{"formula": "rhombohedral calcium cyanamide (01-12)/cubic boron nitride (110) heterojunction, fit 2", "xc": "ML-r²SCAN+rVV10 with HSE06 band edges", "VBO (film − the substrate) [eV]": 0.2}
{"formula": "cubic lithium chloride (100)/tetragonal copper indium diselenide (110) heterojunction", "xc": "ML-r²SCAN+rVV10 with HSE06 band edges", "VBO (film − the substrate) [eV]": -3.0}
{"formula": "P63/mmc MgMoN2(0001) on Pnma YCuS2(100)", "xc": "ML-r²SCAN+rVV10 with HSE06 band edges", "VBO (film − the substrate) [eV]": 2.1}
{"formula": "rhombohedral Ba2BiSbO6(11-20)/C-type dysprosium oxide (110) heterojunction", "xc": "ML-r²SCAN+rVV10 with HSE06 band edges", "remark": "4f levels left out", "VBO (film − the substrate) [eV]": 1.4}